Q: What does ML-r2SCAN give for ordered V2CuTe1.5Se0.5S2 in P1?
A: The compression modulus is 53 GPa.

Q: What does ML-r2SCAN give for Ba4Sr2Mn3O12 in P1?
A: The compression modulus is 97 GPa.

Q: What does ML-r2SCAN give for La2TiS5 in Pnma?
A: The compression modulus is 76 GPa.

Task: estimate the ML-r2SCAN+rVV10 result for In3Sn3Sb6Te2Se8 in Cmmm.
Answer: compression modulus 43 GPa